Machine-learning estimates, not calculations

ML-predicted r2SCAN+rVV10 predicts that P42/mnm CrO2(100) on P63/mmc Pm(0001) has a work of separation per unit area of 3.54 J/m^2.
ML-predicted r2SCAN+rVV10 gives Be(0001) on HfSi(210) (FeB structure) (remark: this method has passed no lab check, and failed one on pairs that react) an interface separation energy of 2.8 J/m^2.
ML-predicted r2SCAN+rVV10 gives rhombohedral KHoS₂ (10-14) with a B32 LiGa (110) overlayer (remark: this method failed a lab check: work of separation) a work of separation per unit area of 0.79 J/m^2.
ML-predicted r2SCAN+rVV10 predicts that orthorhombic Cu₂SnTe₃ (121) with a hexagonal Co (0001) overlayer has a work of separation per unit area of 1.85 J/m^2.